# Machine-learning estimates for known or invented materials

formula; space group; theory; remark; predicted band gap [eV]
orthorhombic Ac2 B3 Na3 O9; Amm2; ML-GW (G₀W₀@r2SCAN); -; 6.43
Ga6Se; P1; ML-HSE06; -; 0.00
cubic Ba2 Bi1 Ca1 O6; Fm-3m; ML-HSE06; -; 0.00
cubic Ac6 Ge1 S13 Sc6; P2_13; ML-HSE06; -; 0.00
AsO(NbO3)3; P21/c; ML-HSE06; -; 3.87
trigonal Ni4 O9 Ta2; P-3c1; ML-HSE06; -; 4.60
trigonal Ba3 Mg1 O12 Ti4 V2; P3m1; ML-HSE06; -; 1.21
C12H16N2; P21/c; ML-HSE06; -; 4.27
tetragonal Ag2 Gd1 La1 S4; P4/m; ML-HSE06; -; 2.16
Mg2SeS; I-42d; ML-G0W0 with spin-orbit coupling; -; 4.90
trigonal Al2 In3 Pd10 S5; P-3m1; ML-HSE06; -; 0.00
monoclinic Li2 O11 V4; C2/m; ML-HSE06; -; 3.10
orthorhombic Al2 Se2 Te1; Cmc2_1; ML-HSE06; -; 2.81
TbAl2AsSe3; P-1; ML-HSE06; 4f levels left out; 1.90
monoclinic F8 K2 O3 Se7 Zr2; P2_1; ML-HSE06; -; 2.49
tetragonal Fe1 Ir1 Ti1 Zn1; I-4m2; ML-HSE06; -; 0.00